# A fitted model's guesses

NaDyTi2O6 (Pmn21) was studied in ML-DFT (r2SCAN), where its bulk modulus of elasticity equals 179 GPa. Within ML-DFT (r2SCAN), the Ca-Ag-Ga compound CaAg6Ga4 (P-6m2) is found to have a reflectivity at 633 nm of 75.9 %. Within ML-DFT (r2SCAN), rubidium samarium rhenium nitride (Rb2SmReN4) (P-3m1) is found to have a mass density of 6.17 g/cm^3. Within ML-DFT (r2SCAN), Sc3SbTe3 (P-3) is found to have a vibrational free energy at 200 K of -3.7 meV atom⁻¹.